Estimated by a model fitted to DFT

Cu3Au(110) (Pm-3m) with a Pd(110) (Fm-3m) overlayer by ML-predicted r²SCAN+rVV10 => work of separation 4.46 J/m²
FePt(001) (P4/mmm) with an AuSn4(001) (Ccce) overlayer by ML-predicted r²SCAN+rVV10 => work of separation 2.95 J/m²
Al(110) (Fm-3m) with a MgPd(110) (Pm-3m) overlayer by ML-predicted r²SCAN+rVV10 => work of separation 2.27 J/m²
Tl2PtCl6(110) (Fm-3m) with a Pd(110) (Fm-3m) overlayer by ML-predicted r²SCAN+rVV10 (remark: this method failed a lab check: work of separation) => work of separation 1.02 J/m²
Ti4O5(101) (I4/m) with an Ag(111) (Fm-3m) overlayer by ML-predicted r²SCAN+rVV10 => work of separation 2.24 J/m²
RuAl2(101) (Fddd) with a ZnSb(100) (Pbca) overlayer by ML-predicted r²SCAN+rVV10 => work of separation 1.63 J/m²
InGaO3(0001) (P63/mmc) with a Ba3V2O8(0001) (R-3m) overlayer by ML-predicted r²SCAN+rVV10 => work of separation 0.49 J/m²
NdSe2(100) (P21/c) with a LiO(10-10) (P63/mmc) overlayer by ML-predicted r²SCAN+rVV10 => work of separation 0.67 J/m²
NbN(10-11) (P-6m2) with a Sn(100) (I41/amd) overlayer by ML-predicted r²SCAN+rVV10 => work of separation 2.74 J/m²
RbIO3(11-20) (R3m) with a Cu2ZnGeS4(110) (I-42m) overlayer by ML-predicted r²SCAN+rVV10 => work of separation 0.5 J/m²
Fd-3m TiW(100) [bcc (100)] on Pm-3m NdZn(111) by ML-predicted r²SCAN+rVV10 => work of separation 2.91 J/m²
Pnma Nb2C(100) on Pm-3m ZrIr3(100) by ML-predicted r²SCAN+rVV10 => work of separation 4.64 J/m²
Pm-3m Ba3SnO(100) on Fm-3m BaTe(100) by ML-predicted r²SCAN+rVV10 (remark: this method failed a lab check: work of separation) => work of separation 0.66 J/m²
HfRu(110) (Pm-3m) with a Ti3SiC2(0001) (P63/mmc) overlayer by ML-predicted r²SCAN+rVV10 => work of separation 4.62 J/m²
P63/mmc Zn(0001) on P4/mcc NbTe4(111) by ML-predicted r²SCAN+rVV10 => work of separation 0.61 J/m²
Pc Ag2ZnSiO4(010) on Pnma ScAlO3(001) by ML-predicted r²SCAN+rVV10 => work of separation 1.92 J/m²
Sm(0001) (P63/mmc) with a TbMg(111) (Pm-3m) overlayer by ML-predicted r²SCAN+rVV10 => work of separation 1.57 J/m²
Fd-3m LiGa(100) on P4/mmm NbRu(101) by ML-predicted r²SCAN+rVV10 => work of separation 2.81 J/m²
Bi12SiO20(100) (I23) with a CdUO4(010) (Cmmm) overlayer by ML-predicted r²SCAN+rVV10 => work of separation 0.65 J/m²
LuPd(100) (Pm-3m) with a TaGe2(10-10) (P6222) overlayer by ML-predicted r²SCAN+rVV10 => work of separation 3.48 J/m²
Im-3m Ta(100) on I41/a SrMoO4(112) by ML-predicted r²SCAN+rVV10 (remark: this method failed a lab check: work of separation) => work of separation 2.19 J/m²
CsCuO(100) (Cmcm) with a CoGa(110) (Pm-3m) overlayer by ML-predicted r²SCAN+rVV10 (remark: this method failed a lab check: work of separation) => work of separation 0.8 J/m²
La2O2S(0001) (P-3m1) with an AuBr(001) (P42/ncm) overlayer by ML-predicted r²SCAN+rVV10 => work of separation 0.24 J/m²
Ti2N(110) (anti-rutile type) covered by Cr(110) by ML-predicted r²SCAN+rVV10 (remark: this method has passed no lab check, and failed one on pairs that react) => work of separation 3.26 J/m²